At the ML-r2SCAN with HSE06's shift level, ZnSi4Te5 glass (remark: a learned potential made the glass; this method failed a lab check) shows an estimated E_Tauc of 1.17 eV.